Estimated by a model fitted to DFT

monoclinic HfO2, vacant hafnium site paired with a vacant hafnium site by ML-predicted HSE06 → association energy for v_Hf(-1) + v_Hf(-1) → v_Hf–v_Hf(-2) 1.62 eV